ML-r2SCAN with HSE06's shift predicts that non-crystalline (Zr0.63Si0.37)O2 (remark: a learned potential made the glass; this method failed a lab check) has an estimated Tauc gap of 5.4 eV.
ML-r2SCAN with HSE06's shift predicts that non-crystalline hafnium tantalum silicon oxide (Hf0.43Ta0.38Si0.19O2.19) (remark: a learned potential made the glass; this method failed a lab check) has an estimated Tauc gap of 5.0 eV.